Crystal & Symmetry & Case & Theory & Remark & Result \\
\hline
Sr12Hg2TeI18O7 & P63mc & - & ML-r2SCAN+rVV10 & - & hole mass 4.2 m_e \\
P63mc MgTe(11-20) on P63/mmc Be(0001) & - & - & ML-r2SCAN+rVV10 & this method failed a lab check & work of separation 0.80 J/m² \\
P42/nmc ZrO2(001) on Pnma MoO3(100) & - & - & ML-r2SCAN+rVV10 with HSE06 band edges & - & valence offset (film less substrate) 1.27 eV \\
SrTiN$_2$ & R-3m, no. 166 & H interstitial defect & ML-r2SCAN with HSE06 band edges & further charges may be stable & transition level above valence band (+1/0) 1.02 eV \\
ordered Ba$_{0.5}$Ca$_{0.5}$O & Pnma, no. 62 & - & ML-r2SCANh & - & electronic permittivity 3.62 \\
glassy Si$_{0.52}$La$_{0.25}$Zr$_{0.23}$O$_{0.997}$N$_{0.585}$ & - & - & ML-r2SCAN+rVV10 & a learned potential made the glass & Young's modulus 110 GPa \\
Ge$_5$ZnS & P4/mmm, no. 123 & neutral Ge vacancy defect, Ge-rich chemical potentials & ML-r²SCAN & - & formation energy 0.92 eV \\
Mn10AlSi9N20 & P4/mmm & interstitial N, in the growth that favours it most & ML-r2SCAN with HSE06 band edges & further charges may be stable & formation energy with Fermi level in mid gap 3.39 eV \\
SrAsSe$_3$ & P2$_1$/c, no. 14 & - & ML-r2SCAN+rVV10 & - & formation energy -1.01 eV per atom \\
Nb$_4$Ta$_3$(001) & Fmmm, no. 69 & - & ML-r²SCAN & - & surface energy 2.36 J/m² \\
ZnGa$_2$Te$_3$S & P1, no. 1 & absolute temperature 300 K & ML-r2SCAN+rVV10 & - & isotopically pure lattice thermal conductivity 6.7 W/(m K) \\
glassy (Al$_2$O$_3$)$_{0.397}$(SiO$_2$)$_{0.473}$(Y$_2$O$_3$)$_{0.13}$ & - & - & ML-HSE06 & a learned potential made the glass & predicted gap with tail states 5.57 eV \\
amorphous Zr54Al34Hf7Y5 oxide & - & - & ML-r2SCAN+rVV10 & a learned potential made the glass & formation energy -3.55 eV/atom \\
Ca$_2$CuSi(001) & P2$_1$/m, no. 11 & - & ML-RPBE & - & adsorption energy of H by RPBE -0.46 eV \\
glassy (HfO$_2$)$_{0.798}$(Ta$_2$O$_5$)$_{0.127}$(Al$_2$O$_3$)$_{0.029}$(ZrO$_2$)$_{0.046}$ & - & - & ML-r2SCAN+rVV10 & a learned potential made the glass & density 8.77 g/cm³ \\
GaSb/GaSb$_{0.5625}$P$_{0.4375}$, strained to InP (001) & - & - & ML-HSE06 + SOC & this method failed a lab check & electron barrier from the first layer into the second -0.14 eV \\
Y$_5$Si$_3$ on GaN(0001) & - & - & ML-r2SCAN with HSE06 band edges & this method failed a lab check & electron barrier 0.52 eV \\
ScLaSr$_3$N$_4$ & P1 & 300 K & ML-r²SCAN & - & isotopically pure lattice thermal conductivity 2.65 W/(m K) \\
Ni$_2$C$_6$P$_2$O$_9$ & P-43m, no. 215 & - & ML-HSE06 & - & electronic permittivity 2.39 \\
glassy (HfO$_2$)$_{0.693}$(La$_2$O$_3$)$_{0.085}$(ZrO$_2$)$_{0.17}$(Y$_2$O$_3$)$_{0.051}$ & - & - & ML-r2SCAN+rVV10 & a learned potential made the glass & density 7.98 g/cm³ \\
Ga$_{0.625}$Al$_{0.375}$Sb/AlAs, strained to GaAs (110) & - & - & ML-HSE06 + SOC & this method failed a lab check & hole barrier from the first layer into the second 1.62 eV \\
glassy (HfO$_2$)$_{0.959}$(Sc$_2$O$_3$)$_{0.02}$(ZrO$_2$)$_{0.02}$ & - & - & ML-r2SCAN+rVV10 & a learned potential made the glass & Young's modulus 151 GPa \\
amorphous La85Si9Hf6 oxide & - & - & ML-r2SCAN+rVV10 & a learned potential made the glass & formation energy -3.67 eV/atom \\
Dy$_4$FeAl$_{12}$ & Im-3m, no. 229 & - & ML-r²SCAN & - & plasma frequency 3.21 eV \\